{"formula": "Al0.0625Ga0.9375P0.375Sb0.625/InGaSb (25% In) heterostructure (substrate: GaSb(001))", "xc": "ML-HSE06+SOC", "remark": "this method failed a lab check", "electron barrier from the first layer into the second [eV]": 0.1}
{"formula": "Zr(0001) on Ti-ended Ti2SC(0001) (211 MAX structure)", "xc": "ML-r2SCAN+rVV10", "remark": "this method failed a lab check", "work of separation [J/m²]": 3.9}